Surrogate-model predictions

According to surrogate hybrid DFT (HSE06), a complex of a Be-for-Zr substitution and an Al-for-Zr substitution in ordered Hf0.5Zr0.5O2 in Pc, monoclinic (ordered alloy structure) has a binding energy (positive if they attract) (Al_Zr(0) + Be_Zr(0) → Al_Zr–Be_Zr(0)) of 1.39 eV.